Learned estimates of DFT results for materials that may not exist (not first-principles results).

At the ML-r²SCAN+rVV10 with HSE06 band edges level, Ru(0001) on Si-ended La2SiO5(010) (X1 oxyorthosilicate structure) shows an electron injection barrier of 2.34 eV. At the ML-r²SCAN+rVV10 with HSE06 band edges level, V(110) on SiO2(001) (α-cristobalite structure) shows an electron injection barrier of 2.88 eV. At the ML-r²SCAN+rVV10 with HSE06 band edges level, Ag(111) bonded to YOF(0001) shows an electron injection barrier of 3.15 eV. According to ML-r²SCAN+rVV10 with HSE06 band edges, Ir(001) bonded to 4H-structured SiC(10−10) has an electron injection barrier of 1.91 eV. At the ML-r²SCAN+rVV10 with HSE06 band edges level, Bi(0001) bonded to polar orthorhombic hafnia-structured ZrO2(100) shows an electron injection barrier of 1.59 eV. At the ML-r²SCAN+rVV10 with HSE06 band edges level, Ga(010) bonded to CaMoO4(112) shows an electron injection barrier of 0.63 eV. At the ML-r²SCAN+rVV10 with HSE06 band edges level, Ir(111) bonded to Mg-terminated KMgF3(001) shows an electron injection barrier of 5.43 eV. At the ML-r²SCAN+rVV10 with HSE06 band edges level, NiAl(110) on Zr-ended SrZrO3(101) (orthorhombic perovskite structure) shows an electron injection barrier of 1.90 eV. At the ML-r²SCAN+rVV10 with HSE06 band edges level, Ni(001) bonded to Y2Si2O7(110) shows an electron injection barrier of 2.46 eV. At the ML-r²SCAN+rVV10 with HSE06 band edges level, TiN(001) bonded to SrSnO3(001) shows an electron injection barrier of -0.15 eV. According to ML-r²SCAN+rVV10 with HSE06 band edges, Ce(001) on SiC(11−20) (4H structure) has an electron injection barrier of 1.51 eV. According to ML-r²SCAN+rVV10 with HSE06 band edges, Rh(001) on Zr-ended CaZrO3(010) (orthorhombic perovskite structure) has an electron injection barrier of 2.73 eV. At the ML-r²SCAN+rVV10 with HSE06 band edges level, Al(111) bonded to Mg2SiO4(100) shows an electron injection barrier of 2.52 eV. According to ML-r²SCAN+rVV10 with HSE06 band edges, Ni(001) bonded to MgO(001) has an electron injection barrier of 3.38 eV. At the ML-r²SCAN+rVV10 with HSE06 band edges level, Cr(110) bonded to La-terminated La2SiO5(010) shows an electron injection barrier of 1.93 eV. At the ML-r²SCAN+rVV10 with HSE06 band edges level, TiAl(101) on Li3PO4(110) (lithiophosphate structure) shows an electron injection barrier of 3.83 eV. At the ML-r²SCAN+rVV10 with HSE06 band edges level, Cu(111) bonded to Si2N2O(110) shows an electron injection barrier of 4.25 eV. At the ML-r²SCAN+rVV10 with HSE06 band edges level, CuPd(110) bonded to β-gallia-structured Al2O3(100) shows an electron injection barrier of 2.97 eV. According to ML-r²SCAN+rVV10 with HSE06 band edges, Cu(111) bonded to ScPO4(100) has an electron injection barrier of 2.10 eV. According to ML-r²SCAN+rVV10 with HSE06 band edges, Ir(111) bonded to V2O5(001) has an electron injection barrier of 0.47 eV. According to ML-r²SCAN+rVV10 with HSE06 band edges, Ir(001) bonded to LaOBr(001) has an electron injection barrier of 1.93 eV. At the ML-r²SCAN+rVV10 with HSE06 band edges level, AgMg(110) on BeO(11−20) (wurtzite structure) shows an electron injection barrier of 4.39 eV. According to ML-r²SCAN+rVV10 with HSE06 band edges, Nb(110) bonded to Y2SiO5(−111) has an electron injection barrier of 2.20 eV. According to ML-r²SCAN+rVV10 with HSE06 band edges, Ni(111) bonded to YAlO3(001) has an electron injection barrier of 3.55 eV. At the ML-r²SCAN+rVV10 with HSE06 band edges level, W(110) bonded to SnO2(101) shows an electron injection barrier of -0.28 eV. According to ML-r²SCAN+rVV10 with HSE06 band edges, K(110) bonded to PbWO4(101) has an electron injection barrier of 0.59 eV. At the ML-r²SCAN+rVV10 with HSE06 band edges level, TiAl(101) on TiO2-ended SrTiO3(001) (cubic perovskite structure) shows an electron injection barrier of 0.00 eV. At the ML-r²SCAN+rVV10 with HSE06 band edges level, Cu(001) on LaGaO3(120) (orthorhombic perovskite structure) shows an electron injection barrier of 2.34 eV. According to ML-r²SCAN+rVV10 with HSE06 band edges, Cu(001) on CeO2(111) (fluorite structure) has an electron injection barrier of 0.80 eV. According to ML-r²SCAN+rVV10 with HSE06 band edges, RuAl(110) bonded to HfSiO4(101) has an electron injection barrier of 3.52 eV. According to ML-r²SCAN+rVV10 with HSE06 band edges, Ru(0001) bonded to Ta2O5(110) has an electron injection barrier of 1.81 eV. According to ML-r²SCAN+rVV10 with HSE06 band edges, Pb(111) bonded to LiAlO2(100) has an electron injection barrier of 2.32 eV.